# Estimates from a network trained on simulations

With ML-r2SCAN+U, we obtain for Cu3SV4O12 (Im-3) a spin polarisation P(EF) of 90 %.